Machine-learning estimates, not calculations

R3̄m PdCoO₂ (0001)/C2/m Ca₃V₂O₈ (201) junction; surrogate r2SCAN+rVV10 (remark: this method failed a lab check: work of separation); interface separation energy: 1.73 J/m2
I4/mcm Pt₃Ge (101)/R3m Sb₂TeSe₂ (0001) junction; surrogate r2SCAN+rVV10 (remark: this method failed a lab check: work of separation); interface separation energy: 0.93 J/m2
Cmcm ScGe (111)/Pbcn V₂C (010) junction; surrogate r2SCAN+rVV10; interface separation energy: 3.18 J/m2
Pm-3m LaPb3(111) on Pm-3n Nb3Pt(111); surrogate r2SCAN+rVV10; interface separation energy: 2.77 J/m2